Machine-learning estimates, not calculations

According to ML-estimated HSE06, the nearest-neighbour configuration of Hf substituting for O and one Y atom in place of a host Hf atom in monoclinic HfO2 (remark: shallow levels aren't counted) has a thermodynamic charge transition level (+3/+1) from the valence band of 3.37 eV.
At the surrogate HSE06 level, a complex of Hf occupying one Zr site and an interstitial K atom at nearest-neighbour separation in monoclinic ZrO2 (P21/c) shows a neutral binding energy of 0.05 eV.
According to surrogate HSE06, In on Si's site next to interstitial N in diamond cubic Si (Fd-3m) (remark: shallow levels aren't counted) has a ε(0/-1) − E_V of 1.12 eV.
According to ML-estimated HSE06, a complex of a Sn atom occupying a C site and a Mn_i interstitial in diamond has a binding energy with the Fermi level at the valence band's top of 0.63 eV.
According to ML-estimated HSE06, the Si_Se-W_Zn complex in sphalerite ZnSe (remark: shallow levels aren't counted) has a transition level below conduction band (0/-1) of 0.42 eV.
At the ML-HSE06 level, an extra Cu atom between lattice sites next to substitutional Mn on the In site in zinc-blende InP shows a binding energy of the complex formed via Mn_In(-1) + Cu_i(+1) → Mn_In–Cu_i(0) of 0.59 eV.
According to surrogate HSE06, the N_O-Be_i pair in beta-Ga2O3 (C2/m) (remark: shallow levels aren't counted) has a thermodynamic +3/+1 level above the valence band of 0.94 eV.
According to ML-HSE06, Si replacing an As atom paired with a Li atom at an interstitial site in zinc-blende GaAs (F-43m) has a neutral complex dissociation energy of 1.72 eV.
At the estimated HSE06 level, the 1NN complex of the P_W substitutional defect with substitutional Se on the S site in bulk 2H-WS2 (remark: shallow levels aren't counted) shows a ε(0/-1) above the valence band maximum of 0.16 eV.
According to ML-HSE06, the nearest-neighbour configuration of an empty O lattice site and As at a site normally held by La in hexagonal La2O3 (P-3m1) (remark: shallow levels aren't counted) has a transition level below conduction band (-3/-4) of 0.69 eV.
At the surrogate r2SCAN level, Ta atom at an interstitial site in charge state 0 in WSe2 (bulk 2H) shows a diffusion barrier of 1.71 eV.
According to estimated HSE06, Cl on Ge's site next to a vacancy of Ge in germanium (remark: shallow levels aren't counted) has a E_C − ε(+1/0) of 0.62 eV.
According to ML-HSE06, La on Al's site next to W on Al's site in α-Al2O3 has a binding energy (positive if they attract) (La_Al(0) + W_Al(0) → La_Al–W_Al(0)) of 0.29 eV.
At the ML-HSE06 level, the Co_i-Co_i complex in sinoite (Si2N2O) shows an energy released by the reaction Co_i(+2) + Co_i(+2) → Co_i–Co_i(+4) of -1.9 eV.
At the estimated HSE06 level, N occupying one Si site in the first coordination shell of one O atom in place of a host C atom in 4H-SiC (remark: shallow levels aren't counted) shows a transition level above valence band (+1/0) of 2.76 eV.
At the ML-HSE06 level, Al on Mg's site next to Cu on Mg's site in rock-salt MgO shows a charge-neutral pair binding energy of 3.38 eV.
At the ML-estimated HSE06 level, P at a site normally held by O directly beside the Cu interstitial in bixbyite In2O3 (Ia-3) shows a pair binding energy (P_O(+5) + Cu_i(+1) → P_O–Cu_i(+6)) of -1.37 eV.
At the ML-HSE06 level, a complex of an Al atom occupying a Cd site and an extra, interstitial Mn atom in zinc-blende CdTe (remark: shallow levels aren't counted) shows a +2/+1 charge-state transition energy above the VBM of 0.94 eV.
At the ML-estimated HSE06 level, zinc replacing a zirconium atom next to a zirconium vacancy in HfZrO4 (Pc) (an ordered alloy) (remark: shallow levels aren't counted) shows a transition level above valence band (-4/-6) of 2.37 eV.
At the estimated HSE06 level, a complex of an Al_Sn substitution and K in place of one Sn atom in alpha-SnO (P4/nmm) shows a binding energy (positive if they attract) (Al_Sn(+1) + K_Sn(-1) → Al_Sn–K_Sn(0)) of 0.54 eV.
At the ML-estimated HSE06 level, a complex of C at a Si site and a Cu atom occupying a Ge site in SiGe, ordered as zinc blende (the real alloy is random) shows a binding energy of the neutral pair of 0.35 eV.
According to surrogate HSE06, a C_N substitution paired with I replacing a N atom in cubic BN (remark: shallow levels aren't counted) has a E(+1/-1) − E_VBM of 5.47 eV.
At the estimated HSE06 level, Ag occupying one Zn site next to Ta on the Zn sublattice in wurtzite ZnO shows a binding energy of the pair in charge state +1 of 1.11 eV.
At the ML-estimated HSE06 level, the first-neighbour pair formed by the Lu_Ga substitutional defect and Be occupying one Ga site in CuAu-I ordered InGaAs2 (P-4m2) (an ordered alloy) shows a binding energy at E_F = the valence band's top of 0.1 eV.
According to estimated HSE06, P on the Si sublattice as a nearest neighbour of a single S atom replacing O in α-quartz SiO2 (remark: shallow levels aren't counted) has a +1/-1 thermodynamic level (from VBM) of 5.55 eV.
According to ML-estimated HSE06, Ca on the Ga sublattice in the first coordination shell of the C_N substitutional defect in wurtzite GaN (P63mc) (remark: shallow levels aren't counted) has a thermodynamic charge transition level (-1/-2) from the valence band of 2.37 eV.
According to estimated HSE06, interstitial Cr as a nearest neighbour of As at a site normally held by Te in zinc-blende ZnTe (remark: shallow levels aren't counted) has a (0/-1) level measured from the valence band maximum of 1.32 eV.
At the estimated HSE06 level, substitutional Mo on the Sc site and In on the Sc sublattice on neighbouring sites in bixbyite Sc2O3 shows an energy lowering upon pairing, In_Sc(0) + Mo_Sc(-2) → In_Sc–Mo_Sc(-2) of 0.24 eV.
At the surrogate HSE06 level, interstitial W atoms, q = +1 in LiTaO3 (rhombohedral) shows a rate-limiting migration barrier of 2.11 eV.
At the estimated r2SCAN level, Ar atom at an interstitial site [0] in AlAs (F-43m) (zinc-blende) shows a hopping barrier for long-range diffusion of 1.13 eV.
At the ML-predicted r2SCAN level, the Be_Co-V_Co pair in Co (hcp) shows an energy barrier for diffusion (excluding formation) of 0.69 eV.
At the ML-predicted HSE06 level, the Hf interstitial carrying total charge +4 in AlN (wurtzite) shows a long-range migration barrier of 1.87 eV.